Surrogate-model predictions

1. R-3m Ti8C5(01-12) on Fm-3m CaSe(100): estimated r2SCAN+rVV10 (remark: this method failed a lab check: work of separation) work of separation 0.97 J/m2